Surrogate-model predictions

estimated r²SCAN gives Be migration by the vacancy mechanism in HfO2 (Pca21) (polar orthorhombic, on Hf's site, paired with a vacancy of Hf, charge -6) a migration barrier of 1.91 eV.

ML-estimated HSE gives the V(Ga)–Te(O) center in monoclinic gallium(III) oxide a complex binding energy (neutral defects, isolated defects minus complex) of 4.99 eV.

ML-predicted HSE gives the Ca(Al)–As(O) center in sapphire (aluminum oxide) (remark: shallow levels aren't counted) a (+1/0) thermodynamic transition level below the conduction band edge of 5.66 eV.

ML-HSE gives the Mn(i)–V(C) center in 4H-silicon carbide a complex binding energy (neutral defects, isolated defects minus complex) of 3.48 eV.

ML-estimated HSE predicts that the Ti(Ga)–C(Ga) center in wurtzite gallium nitride (P63mc) has a complex binding energy ((C(Ga)-Ti(Ga))[+2] formed from C(Ga)[+1] + Ti(Ga)[+1], isolated defects minus complex) of 0 eV.

surrogate HSE gives C on Si's site next to Li on Si's site in α-quartz SiO2 (P3221) a complex binding energy ((C(Si)-Li(Si))[+1] formed from C(Si)[0] + Li(Si)[+1], isolated defects minus complex) of 1.49 eV.

estimated HSE predicts that Sc on Ga's site next to Zn on Ga's site in InGaZnO4 (P2/m) (an ordered alloy) has a complex binding energy ((Sc(Ga)-Zn(Ga))[−1] formed from Sc(Ga)[0] + Zn(Ga)[−1], isolated defects minus complex) of 0.04 eV.

ML-estimated HSE gives C on B's site next to Cd on B's site in h-BN (P63/mmc) a complex binding energy ((C(B)-Cd(B))[−2] formed from C(B)[−1] + Cd(B)[−1], isolated defects minus complex) of 0.48 eV.